compound	space group	case	method	ionization energy [eV]
C$_{16}$H$_{32}$O$_{4}$(001) slab	P-1, triclinic	from the bulk band edges	ML-r²SCAN+rVV10	5.60
magnesium cadmium oxide MgCd$_{2}$O$_{3}$	Cmc2$_{1}$, orthorhombic	(100) surface, from the bulk band edges	ML-HSE06	6.70
silver platinum fluoride Ag$_{2}$PtF$_{6}$	P-3, trigonal	(3-2-11) surface, from the bulk band edges	ML-r²SCAN+U	7.81
Eu$_{2}$OS(101) slab	I-42d, tetragonal	from the bulk band edges	ML-HSE06	2.91
tin sulfide SnS	Cmc2$_{1}$, orthorhombic	(130) surface, from the bulk band edges	ML-HSE06	5.00
YNbO4	C2/m	(001) surface, from the bulk band edges	ML-r2SCAN	7.11
rubidium potassium copper oxide Rb$_{4}$KCuO$_{3}$	Pnma, orthorhombic	(100) surface, from the bulk band edges	ML-HSE06	2.25
MnGe3Br8	R-3m	(01-18) surface, from the bulk band edges	ML-HSE06	6.61
barium cadmium ruthenium oxide Ba$_{3}$CdRu$_{2}$O$_{9}$	C2/c, monoclinic	(010) surface, from the bulk band edges	ML-r2SCAN	3.89
Al$_{4}$SiO$_{8}$(001) slab	C2/m, monoclinic	from the bulk band edges	ML-r2SCAN	8.71
sodium manganese fluoride Na$_{6}$MnF$_{8}$	Fm-3m, cubic	(110) surface, from the bulk band edges	ML-HSE06	5.43
Ba$_{2}$H$_{3}$Cl(0001) slab	P-3m1, trigonal	from the bulk band edges	ML-HSE06	5.21
LaAgOSe	P4/nmm	(100) surface, from the bulk band edges	ML-HSE06	4.73
silver titanium fluoride Ag$_{3}$TiF$_{9}$	Cc, monoclinic	(010) surface, from the bulk band edges	ML-r2SCAN	7.74
Ca$_{3}$Lu$_{4}$Hf$_{3}$Al$_{2}$O$_{18}$(102) slab	P4/mmm, tetragonal	from the bulk band edges	ML-HSE06	6.32
ordered Hg$_{0.25}$Zn$_{0.75}$Te(001) slab	I-42m, tetragonal	from the bulk band edges	ML-HSE06	5.29
radium lanthanum telluride RaLa$_{2}$Te$_{4}$	Cmcm, orthorhombic	(001) surface, from the bulk band edges	ML-r²SCAN+rVV10	5.24
ordered Mg$_{0.2}$Zn$_{0.8}$Te(001) slab	I-4m2, tetragonal	from the bulk band edges	ML-HSE06	5.58
francium cobalt aluminum fluoride FrCoAlF$_{6}$	Imma, orthorhombic	(103) surface, from the bulk band edges	ML-r²SCAN+U+rVV10	6.40
cesium thallium yttrium fluoride Cs$_{2}$TlYF$_{6}$	P-1, triclinic	(100) surface, from the bulk band edges	ML-r2SCAN	5.90
zirconium oxide ZrO$_{2}$	Pbcn, orthorhombic	(110) surface, from the bulk band edges	ML-HSE06	7.25
KMgAsO4	Pc	(001) surface, from the bulk band edges	ML-HSE06	7.64
Fr6ScSb3	P21/m	(301) surface, from the bulk band edges	ML-HSE06	2.24
yttrium magnesium neptunium oxide YMgNpO$_{6}$	P-31c, trigonal	(10-12) surface, from the bulk band edges	ML-r2SCAN	6.98